Rough figures, taken from calculations and perturbed at random.

Within the approximate HSE06 approximation, the binding energy (positive if they attract) (between neutral defects) for the ($\mathrm{Al_{Ge}}$ + $\mathrm{Sb_{Ge}}$) complex in argutite (germanium dioxide) takes the value about 3.7 eV.
The approximate r2SCAN+rVV10 with HSE06 band edges number for the hole barrier of the C2/m NbSb$_2$(20$\bar{1}$)/C2/c Ta$_2$O$_5$(100) interface (remark: this method failed a lab check: a barrier's change between two metals on one substrate) is about 3.60 eV.
Our approximate r²SCAN estimate of the energy relative to the main interface site (as an interstitial, in the interior of Si) for interfacial Li_i in Si$_{0.5}$Ge$_{0.5}$/Si(110) (1.19×10¹⁴ per cm²) (remark: the alloy is an ordered stand-in) is 0.06 eV.
For the transition level below conduction band (-1/-2) for the ($\mathrm{V_{W}}$ + $\mathrm{H_{i}}$) complex in 2H-tungsten diselenide, the approximate HSE06 value is about 0.57 eV.
If approximate r²SCAN is used for Ag/Os, the resulting work of separation is 2.88 J/m².
For the hole barrier from the lower sheet into the upper of WTe2 on Mo0.75W0.25Te2 (remark: this method failed a lab check: barrier for holes), approximate r2SCAN+rVV10 with HSE06 band edges yields -0.23 eV.
The approximate HSE06 + SOC prediction for the hole barrier from the first layer into the second of ZnS0.1875Se0.8125/MgS on GaAs(001) is about 1.50 eV.
Note that the approximate HSE06 migration barrier (within the (0 0 1) plane) for $\mathrm{Zn_{i}}$ migration in tetragonal tin monoxide (SnO) (P4/nmm, no. 129, tetragonal, q = 0) is 0.28 eV.
For a system consisting of the InGaAs$_2$(110)–Cd interface (remark: this method failed a lab check: a barrier's change between two contacts on one III–V crystal; this method failed a lab check: a barrier's change between two nitrides or other such compounds on Si or Ge), the approximate r2SCAN with HSE06 band edges hole barrier is 0.4 eV.
Estimated metastable transition level above valence band (0/-1) for the ($\mathrm{Y_{Zr}}$ + $\mathrm{H_{i}}$) complex in monoclinic HZO (HfZrO$_4$) (Pc, no. 7, an ordered alloy) (approximate HSE06): about 6.00 eV.
The table lists the approximate r2SCAN+rVV10 work of separation for R$\bar{3}$m KLaTe$_2$(01$\bar{1}$2) grown on I$\bar{4}$2m Zr$_3$GeO$_8$(101) as 1.2 J/m².
The approximate r²SCAN data give the partition energy (inside Si0.5Ge0.5 less inside Ge) for the Si$_{0.5}$Ge$_{0.5}$/Ge(001) heterojunction with an interfacial Ge or Si atom replaced by Al (1.55×10¹⁴ per cm²) (remark: the alloy is an ordered stand-in) as about 0.22 eV.
For the segregation energy (from the interior of Ge) of Zn in place of Ge or Si at the interface of Ge on Si(001) (1.69×10¹⁴ per cm²), approximate r²SCAN yields 0.1 eV.
